Estimates, from a fitted model

# ML-estimated Debye characteristic temperature [K]; ML-estimated highest Γ-point phonon frequency [cm⁻¹]; ML-estimated enthalpy of formation [eV/atom]; ML-estimated thermal conductivity [W/(m K)]
Si5O2: 530 701 -0.86 12.3
NdAs2Pd3: 240 225 -0.84 8.9
Sn(WO4)2: 310 1050 -2.11 4.47
HgGa4Sb4S: 230 316 -0.26 2.41
V3Sb1.8P0.2: 270 353 -0.33 2.75
TeNbCr [Im-3m]: 270 275 -0.25 6.1
Ni4Sb11.41Sn0.59: 260 229 -0.17 16.2
Ba2ErCu3O7: 390 582 -2.14 5.2
BaMgGe2O6: 410 893 -2.57 2.66
NdS13: 200 544 -0.39 1.26
LaC2Ru2: 360 828 -0.31 17.6
BTaPt [Pnma]: 390 593 -0.70 14.8
Lu0.52Sc0.48MnGe: 330 276 -0.65 2.76
Si6Al2Co3O18: 640 1122 -2.80 3.47
Kr0.7Pd0.3: 110 199 -0.29 6.2
Ca2Bi2Pt: 180 186 -0.83 13.5
RhGePd: 290 267 -0.54 11.7
Er2.25Yb0.75Ru2Ge3 [Cmcm]: 260 274 -0.81 3.76
HfPd2Ge: 210 186 -0.81 8.3
CaVB4: 930 888 -0.60 18.2
Nb3Br5O2: 200 631 -1.61 2.32
BaH2B5PbClO10: 360 2257 -2.33 1.52
Ti3Pb2 [P4/mbm]: 240 276 -0.26 2.69
TiNb2: 250 245 -0.03 15.9
Nb0.98Hf0.02: 270 216 -0.04 40.8
CaIrTi4V2 [P4/mmm]: 300 315 -0.22 12.0
La2O2CN2: 290 1972 -2.33 4.31
Sr2CrSeO6: 450 804 -2.35 2.24
Er3Ga5Se12: 230 275 -1.26 1.14
GeLiRh2: 400 444 -0.67 95
LuNi0.68Si3.1O0.03: 470 417 -0.58 20.8
YSi2Pd: 390 394 -0.88 20.7